Estimated by a model fitted to DFT

We ran surrogate HSE06 on Co on the Si site paired with an O_Si substitution in SiGe, ordered as zinc blende (the real alloy is random) (remark: shallow levels aren't counted) and found that its 0/-1 ionization level above the VBM is 0.64 eV.
When the Cu_Ga-Zr_Ga pair in zinc-blende GaAs in F-43m is calculated with ML-HSE06 (remark: shallow levels aren't counted), the ε(0/-1) above the valence band maximum is 0.23 eV.
We ran estimated HSE06 on one Y atom in place of a host Si atom in the first coordination shell of Sn substituting for Si in α-quartz SiO2 in P3221 (remark: shallow levels aren't counted) and found that its (-1/-2) level measured from the valence band maximum is 7.13 eV.
We ran surrogate HSE06 on a complex of Re at a Zr site and a missing O atom in monoclinic ZrO2 in P21/c (remark: shallow levels aren't counted) and found that its thermodynamic charge transition level (-2/-3) from the valence band is 4.91 eV.
We ran estimated HSE06 on Te on the Si sublattice paired with a vacant Si site at nearest-neighbour distance in 4H-SiC (remark: shallow levels aren't counted) and found that its thermodynamic charge transition level (+2/+1) from the valence band is 0.07 eV.
When Nb on Ga's site next to interstitial C in wurtzite GaN in P63mc is calculated with ML-HSE06 (remark: shallow levels aren't counted), the transition level above valence band (0/-1) is 2.99 eV.
When tin in place of one aluminum atom next to strontium on the aluminum site in α-Al2O3 is calculated with ML-estimated HSE06 (remark: shallow levels aren't counted), the E(+2/+1) − E_VBM is 0.48 eV.
We ran surrogate HSE06 on a complex of K on the Hf sublattice and Co at an interstitial site at nearest-neighbour separation in monoclinic HfO2 (remark: shallow levels aren't counted) and found that its +1/0 thermodynamic level (from VBM) is 1.1 eV.
When F on N's site next to interstitial Be in h-BN in P63/mmc is calculated with ML-predicted HSE06 (remark: shallow levels aren't counted), the ε(+4/+2) above the valence band maximum is 0.6 eV.
When a nearest-neighbor pair of substitutional Fe on the Y sublattice and a Ca_Y substitution in bixbyite Y2O3 is calculated with estimated HSE06 (remark: shallow levels aren't counted), the transition level above valence band (-2/-3) is 5.6 eV.
We ran estimated HSE06 on Sn on Zn's site next to interstitial Zn in wurtzite ZnO (remark: shallow levels aren't counted) and found that its transition level for +4/+2 relative to the VBM is 1.45 eV.
When the Si_La substitutional defect directly beside N at a site normally held by O in hexagonal La2O3 in P-3m1 is calculated with ML-HSE06 (remark: shallow levels aren't counted), the ε(+5/+4) − E_V is 1.72 eV.
We ran ML-HSE06 on Al at a site normally held by Ti directly beside Y occupying one Ti site in rutile TiO2 (remark: shallow levels aren't counted) and found that its energy of the 0/-2 transition above the valence band top is 0.69 eV.
We ran surrogate HSE06 on Ge on In's site next to interstitial Fe in bixbyite In2O3 (remark: shallow levels aren't counted) and found that its +2/+1 thermodynamic level (from VBM) is 2.22 eV.
When the Ca_Al-Sn_Al complex in w-AlN is calculated with ML-HSE06 (remark: shallow levels aren't counted), the E(0/-2) − E_VBM is 4.9 eV.
When As on Mg's site next to Sn on Mg's site in rock-salt MgO is calculated with estimated HSE06 (remark: shallow levels aren't counted), the transition level for +3/+1 relative to the VBM is 3.82 eV.
When a single Si atom replacing S in the first coordination shell of substitutional Y on the Mo site in 2H-MoS2 in P63/mmc is calculated with surrogate HSE06 (remark: shallow levels aren't counted), the transition level above valence band (+1/0) is 0.14 eV.
When Al on the Ge sublattice and substitutional Li on the Ge site on neighbouring sites in diamond-cubic Ge in Fd-3m is calculated with ML-estimated HSE06 (remark: shallow levels aren't counted), the (-1/-2) level measured from the valence band maximum is 0.24 eV.
We ran ML-estimated HSE06 on the Na_Zn-F_i complex in sphalerite (ZnS) (remark: shallow levels aren't counted) and found that its ε(0/-1) − E_V is 0.66 eV.
We ran surrogate HSE06 on a nearest-neighbor pair of N replacing an O atom and As on the Zr site in HfZrO4 in Pc (an ordered alloy) (remark: shallow levels aren't counted) and found that its ε(+4/+2) referenced to the valence band edge is 1.74 eV.
When the first-neighbour pair formed by Ag occupying one Sn site and substitutional Ge on the Sn site in rutile SnO2 is calculated with ML-HSE06 (remark: shallow levels aren't counted), the +1/0 charge-state transition energy above the VBM is 0.54 eV.
When Ga on the C sublattice in the first coordination shell of Mg at a site normally held by C in diamond is calculated with ML-estimated HSE06 (remark: shallow levels aren't counted), the thermodynamic charge transition level (+2/+1) from the valence band is 0.25 eV.
When P on La's site next to Zr on La's site in rhombohedral LaAlO3 is calculated with estimated HSE06 (remark: shallow levels aren't counted), the thermodynamic charge transition level (-2/-3) from the valence band is 4.99 eV.
We ran ML-predicted HSE06 on a nearest-neighbor pair of a Na_Sn substitution and Br on the O site in α-SnO (remark: shallow levels aren't counted) and found that its transition level above valence band (+1/0) is 0.12 eV.
When the C-on-S substitution and Al at a site normally held by W side by side in bulk 2H-WS2 is calculated with estimated HSE06 (remark: shallow levels aren't counted), the (-1/-2) level measured from the valence band maximum is 0.83 eV.
We ran ML-predicted HSE06 on a C_i interstitial next to interstitial O in beta-Ga2O3 (remark: shallow levels aren't counted) and found that its ε(+2/0) referenced to the valence band edge is 2.09 eV.
When Y in place of one Si atom next to interstitial Ni in zircon-type HfSiO4 is calculated with ML-predicted HSE06 (remark: shallow levels aren't counted), the transition level above valence band (+3/+2) is 0.29 eV.
When an extra Li atom between lattice sites immediately neighbouring the Li interstitial in c-Si is calculated with ML-estimated HSE06 (remark: shallow levels aren't counted), the +2/0 ionization level above the VBM is 0.96 eV.